Within ML-r2SCAN with HSE06 band edges, Pd5In3/AlN(10-10) (remark: this method failed a lab check) is found to have an electron barrier of 3.19 eV. Within ML-r2SCAN with HSE06 band edges, Er3Si5/O-terminated diamond(110) (remark: this method failed a lab check; 4f levels left out) is found to have an electron barrier of 2.73 eV. YS/AlGaSb2(001) was studied in ML-r2SCAN with HSE06 band edges (remark: this method failed a lab check), where its electron barrier equals 0.70 eV. Within ML-r2SCAN with HSE06 band edges, SrGe/AlN(0001) (remark: this method failed a lab check) is found to have an electron barrier of 1.40 eV. Within ML-r2SCAN with HSE06 band edges, VN/ZnO(10-10) (remark: this method failed a lab check) is found to have an electron barrier of -0.07 eV. Within ML-r2SCAN with HSE06 band edges, TiPdGe/AlN(10-10) (remark: this method failed a lab check) is found to have an electron barrier of 2.57 eV. Within ML-r2SCAN with HSE06 band edges, TiSi/ZnO(10-10) (remark: this method failed a lab check) is found to have an electron barrier of -0.17 eV. Sc3RuC4/ZnO(0001) was studied in ML-r2SCAN with HSE06 band edges (remark: this method failed a lab check), where its electron barrier equals -0.59 eV.